Surrogate-model predictions

{"compound": "Si", "system": "Au_Si + V_Si complex in charge state -1, diamond-cubic", "method": "ML-r2SCAN", "kinetic barrier to long-range diffusion [eV]": 1.46}
{"compound": "monoclinic ZrO2", "system": "1NN complex of Mo occupying one Zr site with Ta occupying one Zr site", "method": "ML-estimated HSE06", "remark": "shallow levels aren't counted", "transition level for 0/-1 relative to the VBM [eV]": 4.69}
{"compound": "TiO2", "space_group": "P42/mnm", "system": "diffusing Mo interstitials in charge state +6, rutile", "method": "estimated r2SCAN", "kinetic barrier to long-range diffusion [eV]": 1.31}
{"compound": "wurtzite AlN", "system": "single Mn interstitial directly beside one Mg atom in place of a host Al atom", "method": "surrogate HSE06", "defect-pair binding energy for Mg_Al(0) + Mn_i(+3) → Mg_Al–Mn_i(+3) [eV]": 1.78}
{"compound": "rutile GeO2", "system": "W replacing a Ge atom beside Ta in place of one Ge atom", "method": "estimated HSE06", "complex binding energy, Ta_Ge(+1) + W_Ge(0) + e⁻ → Ta_Ge–W_Ge(0) [eV]": 0.42}
{"compound": "θ-Al2O3", "system": "+2 state of Cr interstitial", "method": "ML-estimated HSE06", "migration enthalpy [eV]": 0.79}
{"compound": "Ge-I", "system": "hydrogen interstitial beside a Cl_Ge substitution", "method": "ML-predicted HSE06", "energy released by the reaction Cl_Ge(0) + H_i(+1) → Cl_Ge–H_i(+1) [eV]": 2}
{"compound": "HfO2", "space_group": "P21/c", "system": "interstitial Te diffusion, monoclinic, charge -2", "method": "estimated HSE06", "kinetic barrier to long-range diffusion [eV]": 1.89}
{"compound": "SiGe", "space_group": "F-43m", "system": "nickel migration by the interstitial mechanism, ordered zinc-blende, charge 0", "method": "ML-HSE06", "migration barrier [eV]": 0.4}
{"compound": "β-Si3N4", "system": "nearest-neighbour configuration of Re on the Si sublattice and Si substituting for N", "method": "estimated HSE06", "remark": "shallow levels aren't counted", "thermodynamic -1/-2 level above the valence band [eV]": 4.6}
{"compound": "BN", "space_group": "F-43m", "system": "nearest-neighbour configuration of the Ba-on-B substitution and substitutional Si on the B site", "method": "ML-predicted HSE06", "remark": "shallow levels aren't counted", "energy of the +1/0 transition above the valence band top [eV]": 1.71}
{"compound": "wurtzite BeO", "system": "complex of N in place of one O atom and an extra, interstitial Fe atom", "method": "estimated HSE06", "remark": "shallow levels aren't counted", "transition level above valence band (+1/0) [eV]": 5.01}
{"compound": "zinc-blende InP", "system": "Zn_In-Fe_i pair", "method": "ML-HSE06", "remark": "shallow levels aren't counted", "transition level above valence band (+1/0) [eV]": 0.59}
{"compound": "4H-SiC", "system": "Ni_i defect and a single F interstitial side by side", "method": "ML-predicted HSE06", "remark": "shallow levels aren't counted", "0/-1 thermodynamic level (from VBM) [eV]": 1.64}
{"compound": "hafnon, HfSiO4", "system": "P occupying one Si site and one Ta atom in place of a host Hf atom side by side", "method": "ML-predicted HSE06", "binding energy (positive if they attract) (P_Si(-1) + Ta_Hf(0) → P_Si–Ta_Hf(-1)) [eV]": 0.92}
{"compound": "zinc-blende CdTe", "system": "complex of P on the Te site and substitutional Si on the Cd sublattice", "method": "ML-predicted HSE06", "binding energy (positive if they attract) (Fermi level at mid-gap) [eV]": 0.88}
{"compound": "CaF2", "space_group": "Fm-3m", "system": "Sn on Ca moving with a neighbouring V_Ca [-2], fluorite-type", "method": "estimated r2SCAN", "kinetic barrier to long-range diffusion [eV]": 1.99}
{"compound": "zinc-blende GaAs", "system": "Fe on Ga's site next to Ti on Ga's site", "method": "ML-predicted HSE06", "binding energy (positive if they attract) (Fermi level at the valence band's top) [eV]": 0.09}
{"compound": "wurtzite GaN", "system": "nearest-neighbor pair of the N vacancy and Si at a N site", "method": "ML-HSE06", "binding energy for E_F pinned at the valence band's top [eV]": -0.95}
{"compound": "wurtzite ZnO", "space_group": "P63mc", "system": "Ba_Zn-Ga_Zn complex", "method": "estimated HSE06", "fixed-charge binding energy (q = +1) [eV]": 0.09}
{"compound": "β-Ga2O3", "system": "substitutional C on the Ga sublattice next to a vacant Ga site", "method": "ML-predicted HSE06", "Fermi-level-dependent binding energy at mid-gap [eV]": 1.98}
{"compound": "garnet Y3Al5O12", "system": "Ru in interstitial configuration [+4]", "method": "estimated HSE06", "diffusion barrier [eV]": 1.49}
{"compound": "rutile SnO2", "system": "Al atom occupying a Sn site next to substitutional Ge on the Sn sublattice", "method": "ML-predicted HSE06", "remark": "shallow levels aren't counted", "energy of the 0/-1 transition above the valence band top [eV]": 0.97}
{"compound": "zinc-blende ZnS", "system": "beryllium atom at an interstitial site beside substitutional boron on the zinc sublattice", "method": "estimated HSE06", "remark": "shallow levels aren't counted", "transition level below conduction band (+3/+1) [eV]": 1.72}
{"compound": "diamond", "system": "complex of phosphorus substituting for carbon and an extra, interstitial fluorine atom", "method": "ML-estimated HSE06", "binding energy of the complex formed via P_C(+1) + F_i(-1) → P_C–F_i(0) [eV]": 0.97}
{"compound": "Hf0.5Zr0.5O2 in hafnia's polar orthorhombic form, with Hf and Zr in alternate (001) planes", "system": "Be occupying one Zr site next to substitutional N on the O site", "method": "estimated HSE06", "binding energy (attraction positive) for Be_Zr(0) + N_O(+3) → Be_Zr–N_O(+3) [eV]": 4.66}
{"compound": "bixbyite In2O3", "system": "Al occupying one In site in the first coordination shell of Te occupying one O site", "method": "ML-predicted HSE06", "remark": "shallow levels aren't counted", "thermodynamic +2/0 level above the valence band [eV]": 1.52}
{"compound": "SnO", "space_group": "P4/nmm", "system": "interstitial Ta atom in the +3 charge state, tetragonal", "method": "ML-r2SCAN", "diffusion barrier [eV]": 1.25}
{"compound": "orthorhombic Si2N2O", "system": "complex of substitutional Hf on the Si sublattice and a V_Si vacancy", "method": "ML-predicted HSE06", "binding energy associated with Hf_Si(0) + v_Si(-4) → Hf_Si–v_Si(-4) [eV]": 1.34}
{"compound": "tetragonal SrTiO3", "system": "one Al atom in place of a host Sr atom paired with the Li_Ti substitutional defect at nearest-neighbour distance", "method": "ML-predicted HSE06", "binding energy (positive if they attract) (Al_Sr(+1) + Li_Ti(-1) → Al_Sr–Li_Ti(0)) [eV]": 0.4}
{"compound": "2H-MoS2", "system": "first-neighbour pair formed by the Na-on-Mo substitution and Y substituting for Mo", "method": "ML-estimated HSE06", "energy released by the reaction Na_Mo(-2) + Y_Mo(-1) → Na_Mo–Y_Mo(-3) [eV]": 0.15}
{"compound": "MgO", "space_group": "Fm-3m", "system": "interstitial Cd [0], rock-salt", "method": "ML-predicted r2SCAN", "migration enthalpy [eV]": 0.84}